ML-r2SCAN predicts that MgPtY2 (#99) has a 400–700 nm absorption cross section per volume of a sphere in water in the small-particle limit of 25 μm²/μm³.

ML-r2SCAN+rVV10 predicts that BiHgIn (#216) has a 400–700 nm absorption cross section per volume of a sphere in water in the small-particle limit of 12 μm²/μm³.

ML-r2SCAN predicts that Ba2CaIr2La4Mg5 (#123) has a 400–700 nm absorption cross section per volume of a sphere in water in the small-particle limit of 26 μm²/μm³.

ML-r2SCAN predicts that MnNiPd2 (#225) has a 400–700 nm absorption cross section per volume of a sphere in water in the small-particle limit of 16 μm²/μm³.

ML-r2SCAN predicts that AsC3CrPS3Sc3 (#12) has a 400–700 nm absorption cross section per volume of a sphere in water in the small-particle limit of 12 μm²/μm³.

ML-r2SCAN predicts that Ga2PtY3 (#123) has a 400–700 nm absorption cross section per volume of a sphere in water in the small-particle limit of 17 μm²/μm³.

ML-r2SCAN gives AlC3Nb4 MAX phase a 400–700 nm absorption cross section per volume of a sphere in water in the small-particle limit of 10 μm²/μm³.

ML-r2SCAN predicts that CaCu3Ti2 (Cmmm) has a 400–700 nm absorption cross section per volume of a sphere in water in the small-particle limit of 20 μm²/μm³.